Al1 Ga1 Yb1 in No. 194, (10-12) surface plane
functional: ML-RPBE
RPBE ΔE_ads(*N): -0.8 eV

Ba2 In1 Zn3 in No. 69, (010) surface plane
functional: an ML model of the study of adsorption in HSE06+D4 (starting from r2SCAN+rVV10's structures)
adsorption energy E_ads of CO calculated using HSE06 with the D4 dispersion correction: -1.1 eV

Au3 Sr1 in No. 59, (001) surface plane
functional: an ML model of the study of adsorption in HSE06 (starting from r2SCAN's structures)
HSE06 ΔE_ads(O): 1.4 eV

ScNbAgBr9 in P-3, (10-10) surface
functional: an ML model of the study of adsorption in HSE06+D4 (starting from r2SCAN+rVV10's structures)
adsorption energy E_ads of CO calculated using HSE06 with the D4 dispersion correction: -0.4 eV

ordered Ni3Ge0.5Si0.5 in No. 123, (112) surface plane
functional: ML-RPBE
RPBE ΔE_ads(*O): 0.2 eV

HfOsAs in P-62m, (11-21) surface
functional: an ML model of the study of adsorption in HSE06 (starting from r2SCAN's structures)
HSE06 ΔE_ads(O): -1.6 eV

Ag1 H2 Pd2 in No. 139, (001) surface plane
functional: ML-RPBE
RPBE ΔE_ads(*O): 1.3 eV

Se19 Zr15 in No. 167, (0001) surface plane
functional: ML-RPBE
RPBE ΔE_ads(*H): -0.4 eV